Estimates for ideal, clean interfaces

Calculations on R-3m HgIn(10-14) on P-3m1 SnS2(0001) with ML-estimated r²SCAN+rVV10 (remark: this method failed a lab check: work of separation) yield an interfacial work of separation of 0.5 J/m2.